Surrogate-model predictions

According to estimated HSE06, the N-on-O substitution next to Fe on the Hf sublattice in monoclinic HfO2 has a binding energy (positive if they attract) (Fe_Hf(0) + N_O(+4) → Fe_Hf–N_O(+4)) of 1.66 eV.

At the ML-predicted HSE06 level, a single Sb atom replacing Al paired with one Sr atom in place of a host Al atom at nearest-neighbour distance in θ-Al2O3 shows a fixed-charge binding energy for Sb_Al(+2) + Sr_Al(0) → Sb_Al–Sr_Al(+2) of 0.36 eV.